# Values estimated by a neural network for known or invented materials

[ML-r²SCAN+rVV10] germanium disulfide [C2/m, #12], Ge and S on each other's sites, charge: 0: total energy change on exchanging the positions of two nearby atoms = 3.08 eV
[ML-r²SCAN] aluminum niobate [C2/m, #12], Al and Nb on each other's sites, charge: 0: total energy change on exchanging the positions of two nearby atoms = 1.71 eV
[ML-r²SCAN] MoNd2Te4O14 [P-1, #2], Te and Mo on each other's sites, charge: 0: total energy change on exchanging the positions of two nearby atoms = 2.09 eV
[ML-r²SCAN+rVV10] CuZnYCa2Te2S3 [P-1, #2], S and Ca on each other's sites, charge: 0: total energy change on exchanging the positions of two nearby atoms = 4.65 eV
[ML-r²SCAN] tantalum tin boride (Ta2SnB) [P6_3/mmc, #194], Sn and Ta on each other's sites, charge: 0: total energy change on exchanging the positions of two nearby atoms = 4.12 eV
[ML-r²SCAN+U] lanthanum magnesium oxide (La2Mg12O15) [P-4m2, #115], Mg and La on each other's sites, charge: 0: total energy change on exchanging the positions of two nearby atoms = 0.14 eV
[ML-r²SCAN] calcium zinc germanide (CaZnGe) [P6_3/mmc, #194], Ge and Zn on each other's sites, charge: 0: total energy change on exchanging the positions of two nearby atoms = 1.07 eV
[ML-r²SCAN] DyBa2 intermetallic [C2/m, #12], Ba and Dy on each other's sites, charge: 0: total energy change on exchanging the positions of two nearby atoms = 0.40 eV
[ML-r²SCAN] Ti4MoPd [C2/m], Pd and Mo on each other's sites, charge: 0: total energy change on exchanging the positions of two nearby atoms = 0.10 eV
[ML-r²SCAN] Y5Zr4Co4 intermetallic [I4/m, #87], Co and Y on each other's sites, charge: 0: total energy change on exchanging the positions of two nearby atoms = 2.85 eV
[ML-r²SCAN] Si3In4 [P6_3/m, #176], In and Si on each other's sites, charge: 0: total energy change on exchanging the positions of two nearby atoms = 0.77 eV
[ML-r²SCAN] BaRh2Se4O12 [P2/c, #13], Se and Rh on each other's sites, charge: 0: total energy change on exchanging the positions of two nearby atoms = 2.82 eV
[ML-r²SCAN] GaSc4Se2S [P2/m, #10], Ga and Sc on each other's sites, charge: 0: total energy change on exchanging the positions of two nearby atoms = 4.20 eV
[ML-r²SCAN] strontium nickel tantalum nitride (SrNiTaN) [P4/nmm, #129], Ta and Ni on each other's sites, charge: 0: total energy change on exchanging the positions of two nearby atoms = 3.88 eV
[ML-r²SCAN] TaCu3 intermetallic [Pm-3m, #221], Cu and Ta on each other's sites, charge: 0: total energy change on exchanging the positions of two nearby atoms = 1.14 eV
[ML-r²SCAN] MnInGe [P4/nmm], In and Ge on each other's sites, charge: 0: total energy change on exchanging the positions of two nearby atoms = 0.59 eV
[ML-r²SCAN+rVV10] ordered GaTe0.75S0.25 [P6_3mc, #186], Ga and Te on each other's sites, charge: 0: total energy change on exchanging the positions of two nearby atoms = 2.60 eV
[ML-r²SCAN] calcium lanthanum oxide (CaLa2O4) [Fd-3m, #227], Ca and La on each other's sites, charge: 0: total energy change on exchanging the positions of two nearby atoms = 0.39 eV
[ML-r²SCAN+rVV10] Sr5Nb3 intermetallic [P6_3/mcm, #193], Nb and Sr on each other's sites, charge: 0: total energy change on exchanging the positions of two nearby atoms = 2.11 eV
[ML-r²SCAN] scandium copper antimonide (ScCuSb) [R3m, #160], Cu and Sc on each other's sites, charge: 0: total energy change on exchanging the positions of two nearby atoms = 2.66 eV
[ML-r²SCAN] YBi2 intermetallic [Cmc2_1, #36], Bi and Y on each other's sites, charge: 0: total energy change on exchanging the positions of two nearby atoms = 2.46 eV
[ML-r²SCAN] SnBe2SiP4 [I-4, #82], Sn and Si on each other's sites, charge: 0: total energy change on exchanging the positions of two nearby atoms = 0.07 eV
[ML-r²SCAN+rVV10] La4Sb3S [R-3m, #166], La and Sb on each other's sites, charge: 0: total energy change on exchanging the positions of two nearby atoms = 6.19 eV
[ML-r²SCAN] MgPd2Zn10 intermetallic [Fmmm, #69], Zn and Pd on each other's sites, charge: 0: total energy change on exchanging the positions of two nearby atoms = 0.23 eV
[ML-r²SCAN+rVV10] SrYAuSe2S [Cmcm], Y and Au on each other's sites, charge: 0: total energy change on exchanging the positions of two nearby atoms = 3.24 eV
[ML-r²SCAN] Mg4Pt15In intermetallic [P4/mmm, #123], Mg and In on each other's sites, charge: 0: total energy change on exchanging the positions of two nearby atoms = -0.19 eV
[ML-r²SCAN] lanthanum bismuth nitride (La3BiN7) [P-1, #2], Bi and La on each other's sites, charge: 0: total energy change on exchanging the positions of two nearby atoms = 1.93 eV
[ML-r²SCAN] ruthenium monosilicide [P2_13, #198], Si and Ru on each other's sites, charge: 0: total energy change on exchanging the positions of two nearby atoms = 3.43 eV
[ML-r²SCAN] Be4GaIr8 intermetallic [P4_2/m, #84], Be and Ga on each other's sites, charge: 0: total energy change on exchanging the positions of two nearby atoms = 0.05 eV
[ML-r²SCAN] VW3 intermetallic [Fm-3m, #225], V and W on each other's sites, charge: 0: total energy change on exchanging the positions of two nearby atoms = -0.02 eV
[ML-r²SCAN+rVV10] Bi2Co3Al6PSe14 [P4/mbm, #127], P and Bi on each other's sites, charge: 0: total energy change on exchanging the positions of two nearby atoms = 1.80 eV
[ML-r²SCAN] tin zirconium oxide (Sn7ZrO16) [I-4m2, #119], Sn and Zr on each other's sites, charge: 0: total energy change on exchanging the positions of two nearby atoms = -0.12 eV